At the ML-DFT-r2SCAN level, PbV3Zr4 [Pmma] shows a bulk elastic modulus of 95 GPa. According to ML-r²SCAN+rVV10, GeLa12S6Sn2Te3 [Cm] has a predicted energy band gap of 0.0 eV. At the ML-r²SCAN+rVV10 with HSE06 band edges level, Co on In's site in ZnInSbTe [R3m] (remark: further charges may be stable) shows a transition level ε(-1/0) measured from the VBM of 0.2 eV. According to ML-r²SCAN+rVV10, Cs2EuNb6Y18 [R-3] has a ΔE_f of 0.1 eV per atom.